Estimated by a model fitted to DFT

We ran estimated r2SCAN+rVV10 on the NaCl(110)/Ca₃SnO(110) interface and found that its work of interfacial separation is 0.65 J m⁻².
We ran estimated r2SCAN+rVV10 on Pm-3m YbIn(100) on P63/mmc LaSeF(10-10) (remark: this method failed a lab check: work of separation) and found that its work of interfacial separation is 0.99 J m⁻².
When the Cu(111)/LiCl(100) interface is calculated with estimated r2SCAN+rVV10 (remark: this method failed a lab check: work of separation), the work of interfacial separation is 0.35 J m⁻².
We ran estimated r2SCAN+rVV10 on the W₅Si₃(110)/Cu₂ZnSiS₄(010) interface (remark: this method failed a lab check: work of separation) and found that its work of interfacial separation is 1.49 J m⁻².
When Hf(0001) in contact with fluorite-structured SrF₂(111) is calculated with estimated r2SCAN+rVV10 (remark: this method failed a lab check: a work of adhesion's change between two substrates), the work of separation (WoS) is 0.79 J m⁻².
When the bcc W(111)/V₂GaC(0001) interface is calculated with estimated r2SCAN+rVV10, the work of interfacial separation is 4.73 J m⁻².
We ran estimated r2SCAN+rVV10 on the DyH₂(111)/Ti₈C₅(011̄2) interface and found that its work of interfacial separation is 2.09 J m⁻².
When the Nb₄AlC₃(0001)/Mo₂C(010) interface is calculated with estimated r2SCAN+rVV10, the work of interfacial separation is 4.84 J m⁻².
We ran estimated r2SCAN+rVV10 on the TaC(100)/CoSi(111) interface and found that its work of interfacial separation is 3.44 J m⁻².
We ran estimated r2SCAN+rVV10 on the MoGe₂(001)/B₆As(011̄2) interface (remark: this method failed a lab check: work of separation) and found that its work of interfacial separation is 2.5 J m⁻².
When the AgCu₂PS₄(010)/CaZnF₄(101) interface is calculated with estimated r2SCAN+rVV10, the work of interfacial separation is 0.46 J m⁻².
When I4/mmm WSi2(110) on F-43m GaSb(111)B is calculated with estimated r2SCAN+rVV10 (remark: this method failed a lab check: work of separation), the work of interfacial separation is 2.01 J m⁻².